{"formula": "P4/mmm TlAlF4(001) on P63/mmc MoSe2(0001)", "xc": "ML-r²SCAN+rVV10 with HSE06 band edges", "valence band offset E_v(TlAlF4) − E_v(MoSe2) [eV]": -1.49}
{"formula": "Bi2Se3(0001)/Cs2TeBr6(111) stack", "xc": "ML-r²SCAN+rVV10 with HSE06 band edges", "valence band offset E_v(Bi2Se3) − E_v(Cs2TeBr6) [eV]": 0.56}